Estimates for ideal, clean interfaces

compound  theory  remark  result
R-3 Ba2BiSbO6(01-12) on P-43m Cu3TaTe4(100)  ML-predicted r²SCAN+rVV10  -  separation work 0.8 J m-2
I4₁/amd Mo₂N(001)/Pm3̄m SrMg(110)  ML-predicted r²SCAN+rVV10  -  separation work 2.03 J m-2
VN(110)–La(001) interface  ML-predicted r²SCAN+rVV10  this method has passed no lab check, and failed one on pairs that react  ideal work of separation (W_sep) 3.04 J m-2
I4̄ ZnIn₂Se₄(100)/I4₁/a BaMoO₄(001)  ML-predicted r²SCAN+rVV10  -  separation work 0.22 J m-2
Fm3̄m Pd(100)/P2₁/c LaVO₄(010)  ML-predicted r²SCAN+rVV10  this method failed a lab check: work of separation  separation work 0.86 J m-2
I4/mmm TiH2(101) on F-43m AlP(110)  ML-predicted r²SCAN+rVV10  this method failed a lab check: work of separation  separation work 1.22 J m-2
I4/mmm TaNi₂(112)/P6₃/mmc La(0001)  ML-predicted r²SCAN+rVV10  -  separation work 3.52 J m-2
P3̄1c Ti₃O(0001)/R3̄c InF₃(0001)  ML-predicted r²SCAN+rVV10  this method failed a lab check: work of separation  separation work 5.13 J m-2
I4/mmm VNi₃(101)/I4̄2m Ag₂BaGeS₄(100)  ML-predicted r²SCAN+rVV10  this method failed a lab check: work of separation  separation work 2.65 J m-2
I4/mmm WSi₂(001)/P3̄m1 Ta₂C(0001)  ML-predicted r²SCAN+rVV10  -  separation work 4.91 J m-2
Cmcm KCuO₂(010)/Pna2₁ BeSiN₂(100)  ML-predicted r²SCAN+rVV10  -  separation work 0.49 J m-2
P4/mmm MnGa(001)/P6/mmm SrAg₅(0001)  ML-predicted r²SCAN+rVV10  -  separation work 2.36 J m-2